Machine-learning estimates, not calculations

Q: What does ML-estimated r²SCAN+rVV10 give for orthorhombic Nb₃B₄ (001) with a cubic TiW (110) [bcc (110)] overlayer?
A: The work of separation is 4.4 J m⁻².

Q: What does ML-estimated r²SCAN+rVV10 give for Fm-3m Al(111) on Pnma LaBO3(011) (remark: this method failed a lab check: work of separation)?
A: The work of separation is 0.67 J m⁻².

Task: estimate the ML-estimated r²SCAN+rVV10 result for hexagonal ZrTe (101̄0) with a cubic Cu₁₅Si₄ (110) overlayer.
Answer: work of separation 1.2 J m⁻²

Q: What does ML-estimated r²SCAN+rVV10 give for Im-3m Na(111) on F-43m GaAs(110) (remark: this method failed a lab check: work of separation)?
A: The work of separation is 0.98 J m⁻².

Q: What does ML-estimated r²SCAN+rVV10 give for rhombohedral Ba₃V₂O₈ (011̄5) with a cubic MgAl₂O₄ (100) overlayer?
A: The work of separation is 1.6 J m⁻².

Q: What does ML-estimated r²SCAN+rVV10 give for hexagonal NbGe₂ (101̄0) with a cubic ScPt₃ (110) overlayer?
A: The work of separation is 4.03 J m⁻².

Task: estimate the ML-estimated r²SCAN+rVV10 result for rhombohedral KLaTe₂ (0001) with a rhombohedral RbLuSe₂ (101̄4) overlayer.
Answer: work of separation 0.34 J m⁻²

Q: What does ML-estimated r²SCAN+rVV10 give for hexagonal MoP (101̄0) with a tetragonal FePt (100) overlayer?
A: The work of separation is 4.08 J m⁻².

Task: estimate the ML-estimated r²SCAN+rVV10 result for the CeO₂ (111)–Au (111) interface (remark: this method failed a lab check: a work of adhesion's change between two substrates).
Answer: work of separation 0.67 J m⁻²

Task: estimate the ML-estimated r²SCAN+rVV10 result for hexagonal Dy (0001) with a cubic ThRh₃ (111) overlayer.
Answer: work of separation 3.51 J m⁻²

Task: estimate the ML-estimated r²SCAN+rVV10 result for rhombohedral Cs₂O (0001) with a cubic Pd₃Sn (111) overlayer (remark: this method failed a lab check: work of separation).
Answer: work of separation 0.66 J m⁻²

Q: What does ML-estimated r²SCAN+rVV10 give for monoclinic TlAsS₂ (001) with a monoclinic ZrTe₃ (101̄) overlayer (remark: this method failed a lab check: work of separation)?
A: The work of separation is 0.33 J m⁻².